These calculated values have been blurred a little, so none is exact

Formula & Case & Functional & Remark & Binding energy (positive if they attract) (Si_Hf(-2) + W_Hf(-1) → Si_Hf–W_Hf(-3)) [eV] \\
\hline
monoclinic HfO2 & nearest-neighbor pair of a W atom occupying a Hf site and a Si atom occupying a Hf site & approximate HSE06 & some electrons of Si_Hf–W_Hf(-3) may be the host's own; some electrons of Si_Hf(-2) may be the host's own & -0.76 \\